compound & space group & method & hole mass [m_e] \\
\hline
MgBeTeS & R3m & ML-r2SCAN+rVV10 & 0.57 \\
KNaCaLu4O8 & P21/m & ML-DFT-r2SCAN & 3.00 \\
CsKLiNpSe4 & P2/m & ML-r2SCAN+rVV10 & 3.03 \\
Fr6CaPdS3O6F16 & C2/m & ML-DFT-r2SCAN & 25.9 \\
N2O2Cl2 & P312 & ML-r2SCAN+rVV10 & 4.0 \\
Li14Mg2S9 & P-3 & ML-DFT-r2SCAN & 1.70 \\
Ra2Si6Te5Se9 & Cm & ML-r2SCAN+rVV10 & 1.44 \\
Sc4Co3Cu6Mo2O21 & Pc & ML-r2SCAN+U & 9.5 \\